| Compound | Space group | Method | Heat of formation [eV/atom] |
|---|---|---|---|
| Ba24O40Sn7Zr | I-4m2 | ML-DFT-HSE06 | -2.46 |
| Al4CuFeLu2 | R3m | ML-DFT-r2SCAN | -0.39 |